Y2MnGa8 (space group P4/mmm) by ML-r2SCAN meta-GGA → highest plasma frequency ωp in any direction 4.37 eV
TlBa3NpS6 (space group R-3c) by ML-r2SCAN+rVV10 shifted to the HSE06 gap → n⊥c (λ = 589 nm) 2.59
MgZnTe2 (space group P-4m2), tellurium-on-zinc antisite (Te_Zn), in the growth environment that most promotes this defect by ML-r2SCAN+rVV10 with HSE06 band edges (remark: further charges may be stable) → energy of formation for net charge -1 with the electron chemical potential at the VBM 3.22 eV
S0.51Ag0.31Sr0.18 glass by ML-r2SCAN+rVV10 (remark: a learned potential made the glass) → mean coordination number 5.2
Ca9In10Si12O48 (space group F222) by ML-r2SCAN shifted to the HSE06 gap → n(589 nm) 1.78
Gd2Ge2O7 (space group P1), evaluated at temperature T = 300 K by ML-r2SCAN meta-GGA → lattice thermal conductivity at a grain size of 100 nm 1.39 W m-1 K-1
La2FeSbO7 (space group Imma) by ML-r2SCAN+U → F_vib(100 K) 58.5 meV/atom
AlTaO4 (space group P2/c) by ML-r2SCAN meta-GGA → bulk modulus (K) 231 GPa
Ti3GaPt3Rh2 (space group C2/m) by ML-r2SCAN meta-GGA → crystal binding energy relative to isolated atoms 5.89 eV per atom
Ti2Te (space group Cmcm) by ML-r2SCAN meta-GGA → ħω of the lowest plasmon 18.7 eV
Zr6Sn5Ga (space group Immm) by ML-r2SCAN meta-GGA → mean imaginary dielectric constant ε₂ due to interband transitions at wavelengths of 800 to 2500 nm 27.9
RhAs2 (space group P21/c), Mo on As's site by ML-r2SCAN with HSE06 band edges (remark: further charges may be stable) → E_CBM - E(+1/0) 0.25 eV
In5Si4Mo (space group P42/n) by ML-r2SCAN meta-GGA → lightness (L*) 80.7
Y3Rh9Sn3Se2 (space group P-62m) by ML-r2SCAN meta-GGA → average volume per atom 17.8 Å³ per atom
Sn2GaTe (space group P63/mmc) by ML-r2SCAN meta-GGA → electronic density of states at the Fermi level N(EF) 0.348 per eV per atom
Al3Ga2Bi3Se12 (space group P21/c) by ML-r2SCAN+U → estimated Eg^dir 1.81 eV
Fe3Si12Al (space group P4/mmm) by ML-r2SCAN meta-GGA → crystal binding energy relative to isolated atoms 4.55 eV per atom
Al2VO7 (space group P2) by ML-r2SCAN+U → estimated dE_g^dir/d ln V 0.23 eV
CrCu6Ni9MoIr2 (space group P3m1) by ML-r2SCAN meta-GGA → net spin moment 0.006 μ_B/atom
Cu2CdGeTe4 (space group P3) by ML-r2SCAN+rVV10 → electronic density of states at the Fermi level N(EF) 0.0244 per eV per atom
NaAlSi3O8 (space group P-1) by ML-r2SCAN shifted to the HSE06 gap → optical absorption edge at 1 μm⁻¹ (direct transitions only) 7.75 eV
Al0.3125Ga0.6875N/In0.1875Al0.8125N on Al0.625Ga0.375N(10−10) by ML-HSE06 with spin–orbit coupling → estimated band gap Eg of Al0.3125Ga0.6875N 4.04 eV
Pt3Te4 on Si(110) by ML-r2SCAN with HSE06 band edges (remark: this method failed a lab check) → p-SBH 0.46 eV
Mg2MoW3O14 (space group Amm2) by ML-r2SCAN meta-GGA → centre of the most intense infrared absorption band 572 cm^-1